The numbers that follow are not calculations or measurements: all are machine-learned estimates of what the specified method would give. Some random noise has been added.

For a nearest-neighbor Cr_{Si}–N_{C} pair in 3C-SiC (F-43m), the E_bind (neutral pair from neutral constituents, > 0 is attractive) expected from estimated HSE06 is about 2.6 eV.
Within the estimated HSE06 approximation, the binding energy of the complex (neutral pair from neutral constituents, energy cost of separating the pair) for the complex formed by an interstitial manganese atom and oxygen-site nitrogen in monoclinic zirconium oxide (No. 14) takes the value 3.5 eV.
Note that the estimated HSE06 binding energy of the complex for neutral pair from neutral constituents (positive if bound) for the bismuth–tantalum complex (Bi_In–Ta_i) in bixbyite indium oxide is 1.64 eV.
The table lists the estimated HSE06 binding energy (positive if they attract) (between neutral defects) for Pt on Zn's site next to vanadium on Zn's site in zinc-blende ZnS (F-43m) as about 2.1 eV.
For the Zn-Be pair (Zn_Sr–Be_Ti) in tetragonal strontium titanate (I4/mcm), the estimated HSE06 association energy (positive = bound) for neutral defects is 0.6 eV.
Note on As on O's site next to interstitial Cr in β-Ga2O3 (C2/m): Eb for neutral pair from neutral constituents (positive means attraction) with estimated HSE06 is 2.3 eV.
System: a Ru–P defect pair (Ru_i–P_Si) in sinoite (Si2N2O); functional: estimated HSE06; E_bind for neutral defects (energy cost of separating the pair): 2.2 eV.
Our estimated HSE06 estimate of the association energy for neutral defects (positive if bound) for Y on Ga's site next to interstitial S in β-Ga2O3 (C2/m) is about 0.1 eV.
The entry for Br on C's site next to Sc on Si's site in 4H-SiC (P63mc) records the estimated HSE06 E_b for neutral pair from neutral constituents (isolated defects minus complex) as 3.3 eV.
According to estimated HSE06, the association energy (neutral pair from neutral constituents, positive if bound) for Bi on N's site next to P on N's site in BN (F-43m) equals 1.7 eV.
Going by estimated HSE06, the binding energy for the V_W defect paired with vanadium on the W sublattice at nearest-neighbour distance in single-layer tungsten disulfide (remark: all defects neutral) should be 0.1 eV.
